Crystal & Space group & Functional & Ionization potential [eV] \\
\hline
monoclinic Be2S3Zn(010) surface & Cc & ML-r2SCAN+rVV10 & 6.60 \\